{"formula": "Nb", "sg": "Im-3m", "case": "dilute La solute", "xc": "ML-r²SCAN", "solution energy E_sol (elemental solute reference) [eV]": 2.02}
{"formula": "Cr", "sg": "Im-3m", "case": "dilute-limit Ir incorporation", "xc": "ML-r²SCAN", "solution energy E_sol (elemental solute reference) [eV]": 0.01}
{"formula": "Zr", "sg": "P6_3/mmc", "case": "dilute-limit Pd incorporation", "xc": "ML-r²SCAN", "solution energy E_sol (elemental solute reference) [eV]": -0.47}
{"formula": "Sn", "sg": "I4_1/amd", "case": "dilute-limit Ge incorporation", "xc": "ML-r²SCAN", "solution energy E_sol (elemental solute reference) [eV]": 0.47}
{"formula": "Ti", "sg": "P6_3/mmc", "case": "dilute-limit Si incorporation", "xc": "ML-r²SCAN", "solution energy E_sol (elemental solute reference) [eV]": -1.37}
{"formula": "fcc Rh", "case": "dilute-limit Sc incorporation", "xc": "ML-r²SCAN", "solution energy E_sol (elemental solute reference) [eV]": -2.36}
{"formula": "In", "sg": "R-3m", "case": "dilute-limit Sc incorporation", "xc": "ML-r²SCAN+rVV10", "solution energy E_sol (elemental solute reference) [eV]": -0.50}
{"formula": "Al", "sg": "Fm-3m", "case": "dilute Cu solute", "xc": "ML-r²SCAN", "solution energy E_sol (elemental solute reference) [eV]": -0.09}
{"formula": "Ge", "sg": "Fm-3m", "case": "dilute-limit Mo incorporation", "xc": "ML-r²SCAN", "solution energy E_sol (elemental solute reference) [eV]": 1.63}
{"formula": "fcc Ag", "case": "dilute-limit Bi incorporation", "xc": "ML-r²SCAN", "solution energy E_sol (elemental solute reference) [eV]": 0.58}
{"formula": "body-centered cubic Ta", "case": "dilute-limit P incorporation", "xc": "ML-r²SCAN", "solution energy E_sol (elemental solute reference) [eV]": -0.73}
{"formula": "Er", "sg": "P6/mmm", "case": "dilute-limit Pt incorporation", "xc": "ML-r²SCAN", "solution energy E_sol (elemental solute reference) [eV]": -1.82}
{"formula": "Ga", "sg": "I4/mmm", "case": "dilute-limit Ag incorporation", "xc": "ML-r²SCAN", "solution energy E_sol (elemental solute reference) [eV]": 0.36}